Estimated by a model fitted to DFT

[estimated HSE06] cubic BAs, lutetium–gallium defect pair (Lu_B–Ga_As) (remark: shallow levels aren't counted): (2-/-) double acceptor level above the valence band = 1.31 eV
[estimated HSE06] zinc-blende CdTe, tungsten–germanium defect pair (W_Cd–Ge_Cd): pairing energy for Fermi level at the conduction band minimum (energy cost of separating the pair) = 0.25 eV
[ML-HSE06] β-Ga₂O₃ [C2/m, No. 12], vacancy–lithium defect pair (Vac_Ga–Li_Ga): pairing energy for Li_Ga′′ + Vac_Ga′ ⇌ (Li_Ga–Vac_Ga)′′′ (energy cost of separating the pair) = -0.24 eV
[ML-r2SCAN] tetragonal TiO₂ [P4₂/mnm, No. 136], arsenic hopping between interstitial positions, rutile, -1 charge state: migration barrier = 1.02 eV
[ML-predicted HSE06] wurtzite AlN [P63mc], Br on N's site next to interstitial C (remark: shallow levels aren't counted): (2-/0) transition level above the valence band = 5.34 eV
[surrogate HSE06] argutite (GeO₂), strontium–antimony defect pair (Sr_Ge–Sb_Ge): pairing energy for Sb_Ge• + Sr_Ge× ⇌ (Sb_Ge–Sr_Ge)• (energy cost of separating the pair) = 0.27 eV
[surrogate HSE06] 2H-WS₂ [P6₃/mmc, No. 194], titanium–tin defect pair (Ti_W–Sn_W): pairing energy for neutral defects (energy cost of separating the pair) = 0.05 eV
[ML-predicted HSE06] SrTiO3 [I4/mcm], As migration by the interstitial mechanism, tetragonal, charge -1: migration barrier = 1.07 eV